Machine-learning estimates, not calculations

## cubic RuAl (100) on top of monoclinic ZrO2 (110)
ML-r2SCAN+rVV10 results
remark: this method failed a lab check: work of separation
work of separation (WoS): 2.03 J/m²

## Fd-3m Si(110) on R-3m Sb2Te3(0001)
ML-r2SCAN+rVV10 results
work of separation (WoS): 0.74 J/m²

## rhombohedral AgInO2 (01-12) on top of half-Heusler ThNiSn (100)
ML-r2SCAN+rVV10 results
work of separation (WoS): 1.84 J/m²

## film of Mo (110) on W5Si3 (101) (W5Si3 type)
ML-r2SCAN+rVV10 results
remark: this method has passed no lab check, and failed one on pairs that react
interfacial cleavage energy: 4.78 J/m²